Surrogate-model predictions

Within ML-estimated HSE, a lanthanum–vacancy defect pair (LaHf–VHf) in monoclinic hafnium dioxide is found to have an association energy for Fermi level at the host's own trapped hole's level (isolated defects minus complex) of 0.36 eV.
Within ML-estimated HSE, a phosphorus–vacancy defect pair (PC–VC) in 4H-silicon carbide (space group P6_3mc, #186) is found to have an association energy for neutral defects (isolated defects minus complex) of 1.81 eV.